compound & space group & functional & remark & result \\
\hline
V-terminated V$_{3}$Si(001) (A15 type) with a Ni(111) overlayer & - & ML-r2SCAN+rVV10 & this method failed a lab check & contact angle 27 degrees \\
Mg$_{8}$Zr$_{2}$Ta$_{2}$InAu$_{8}$ & No. 12 & ML-r2SCAN & - & interband ε2 (2 eV) 21.4 \\